Approximate values from a learned model for known or invented materials

Task: estimate the ML-r2SCAN with HSE06 band edges result for YC2 on F-terminated diamond(111) (remark: this method failed a lab check).
Answer: electron barrier 0.67 eV

Task: estimate the ML-r2SCAN result for the (121) surface plane of NbO4Y in Pnna (from the bulk band edges).
Answer: ionization potential 7.56 eV

Q: What does ML-r2SCAN give for ZnPdF6 in R-3?
A: The mean lattice thermal conductivity with one isotope of each element at 300 K by the Boltzmann equation in r2SCAN is 7.5 W/(m K).

Task: estimate the ML-r2SCAN result for CaS5Zn4 in C2/m.
Answer: hole mass 0.99 m_e

Q: What does ML-r2SCAN give for B3LaN4Sc8 in Pmmn?
A: The bulk modulus is 127 GPa.

Q: What does ML-r2SCAN give for the (21-31) surface plane of Ir4Rh5 in P6/mmm?
A: The adsorption energy of OH by r2SCAN is -0.07 eV.

Task: estimate the ML-r2SCAN+rVV10 result for W (110)/KBr (110) (rock salt type) (remark: this method failed a lab check).
Answer: work of separation 0.56 J/m²

Task: estimate the ML-r2SCAN result for the (110) surface of NaTl3Ag2Mg2Hg2S10 in C222 (from the bulk band edges).
Answer: ionization potential 5.71 eV